{"formula": "Ru2P on GaN(10-10)", "xc": "ML-DFT-r2SCAN", "interface energy [J/m²]": 1.65}
{"formula": "RuGa on AlGaN2(0001)", "xc": "ML-DFT-r2SCAN", "interface energy [J/m²]": 1.83}
{"formula": "film of Si3Ge(112) [P-4m2] [diamond structure (110)] on BaSnO3(110) [Pm-3m], coincidence cell 2", "xc": "ML-r2SCAN+rVV10 with HSE06 band edges", "valence offset (film less substrate) [eV]": 3.03}
{"formula": "La2ZnO4", "sg": "Cmcm", "xc": "ML-DFT-r2SCAN", "remark": "without LO-TO splitting", "highest zone-center phonon frequency [cm-1]": 623}